Properties predicted by machine learning for materials that may not exist (not calculations):

LiTi6PdC5 [Cmmm], (201) surface by ML-r2SCAN meta-GGA -> E$_{vac}$ − E$_{F}$ 3.9 eV